Estimated by a model fitted to DFT

Within surrogate r²SCAN+rVV10, SiSe2(010) deposited on SrO(100) is found to have a work of separation W_sep of 0.25 J m⁻².

Within surrogate r²SCAN+rVV10, Ni2B(211) deposited on BP(100) (remark: this method failed a lab check: work of separation) is found to have a work of separation W_sep of 3.68 J m⁻².

Within surrogate r²SCAN+rVV10, LaPb3(100) deposited on t-HfO2(100) (remark: this method failed a lab check: work of separation) is found to have a work of separation W_sep of 1.19 J m⁻².

Within surrogate r²SCAN+rVV10, I4/mcm Ta2B(001) on Pm-3m CsPbBr3(100) (remark: this method failed a lab check: work of separation) is found to have a work of separation W_sep of 1.38 J m⁻².

Pt(111) deposited on Mo2B(101) (CuAl2 structure) was studied in surrogate r²SCAN+rVV10 (remark: this method has passed no lab check, and failed one on pairs that react), where its work of separation W_sep equals 4.94 J m⁻².

Within surrogate r²SCAN+rVV10, Cmcm LaRh(010) on Pm-3m RuAl(100) is found to have a work of separation W_sep of 3.16 J m⁻².

Ti(0001) deposited on YF3(010) (β-YF3 structure) was studied in surrogate r²SCAN+rVV10 (remark: this method failed a lab check: a work of adhesion's change between two substrates), where its work of separation W_sep equals 0.93 J m⁻².

V(110) deposited on Ga(001) was studied in surrogate r²SCAN+rVV10, where its work of separation W_sep equals 3.51 J m⁻².